ML-r²SCAN predicts that Sr2CdNi2PdF12 (space group R3) (remark: without LO-TO splitting) has a top optical phonon of 492 cm-1. ML-r²SCAN predicts that Ca2LaHo4Sc2Te3 (space group P2) has an energy of formation of -0.79 eV/atom. ML-r²SCAN+rVV10 predicts that P-62m Pd2Si(11-21) on F-43m SiC(111)B, fit 3 (remark: this method failed a lab check) has a work of separation of 3.36 J/m². ML-r²SCAN+rVV10 gives Ag2CuGeTe4 (space group I-4, no. 82) a shear modulus of 11.5 GPa. ML-r²SCAN+U predicts that the (100) face of MnBa2O4 (space group Fd-3m, no. 227) (from the bulk band edges) has an ionization energy of 3.75 eV. ML-r²SCAN gives an amorphous SiO2/HfO2 gate stack with 75% Ag–25% Ca oxide dipole layer (remark: a learned potential made the glass; this method failed a lab check; the HfO2 is largely crystalline) a threshold shift of -0.977 V. ML-HSE predicts that Zn3Ga2Te6 (space group R3) has an energy of formation of -0.52 eV/atom. ML-HSE gives As0.51Se0.37Sb0.08Te0.04 glass (remark: a learned potential made the glass) a predicted gap without tail states of 1.84 eV. ML-r²SCAN+rVV10 predicts that Pb0.7Si0.3Ox glass (remark: a learned potential made the glass) has a formation energy of -1.94 eV/atom. ML-r²SCAN+rVV10 gives Rb2CeCuI4Br4 (space group Aea2, no. 41) a hole mass of 1.80 m_e. ML-r²SCAN+rVV10 predicts that bilayer VTe(TeH)2 (remark: this method failed a lab check) has a work of separation of 0.326 J/m². ML-r²SCAN with HSE06 band edges gives a PtSn2 contact to diamond (111) (remark: this method failed a lab check) an electron barrier of 4.14 eV. ML-r²SCAN+rVV10 with HSE06 band edges predicts that ZrO2 (001) [P4_2/nmc] covered by ScBO3 (10-11) [R-3c] has a valence offset (film less substrate) of 0.45 eV. ML-r²SCAN+rVV10 gives amorphous Ta56Ga44 oxide (remark: a learned potential made the glass) a formation energy of -2.63 eV/atom. ML-r²SCAN gives the (10-14) surface of MgHf(BO3)2 (space group R-3) an adsorption energy of O by r2SCAN of 2.84 eV. ML-r²SCAN predicts that Sc3Rh4Hg (space group R-3m, no. 166) has a plasma frequency of 3.97 eV. ML-r²SCAN predicts that the (010) face of Ag5Au2Bi (space group Cmc2_1, no. 36) has a work function of 4.40 eV. ML-r²SCAN gives BaHf8Zr10GaGeIr2 (space group C2/m, no. 12) a bulk modulus of 85 GPa. ML-r²SCAN with HSE06's shift predicts that B0.73Hf0.17Te0.1Ox glass (remark: a learned potential made the glass; this method failed a lab check) has a predicted Tauc gap of 5.02 eV. ML-HSE06 with spin–orbit coupling predicts that the Al0.6875Ga0.3125P/In0.8125Al0.1875As0.9375P0.0625 heterojunction on GaAs(001) (remark: this method failed a lab check) has an electron barrier from the first layer into the second of -0.16 eV. ML-GGA-PBEsol gives TcRuSi (space group I4mm, no. 107) a bulk modulus of 296 GPa. ML-r²SCAN+rVV10 with HSE06 band edges predicts that the HfSiS (001) [P4/nmm]/AlN (10-10) [P6_3mc] interface (remark: this method failed a lab check) has an electron barrier of 3.45 eV. ML-HSE gives Sn2Sb2Se6 (space group C222, no. 21) a predicted band gap of 0.00 eV. ML-r²SCAN predicts that Ca3Sc3Zn2GaS2 (space group I-43m) has a plasma frequency of 2.03 eV.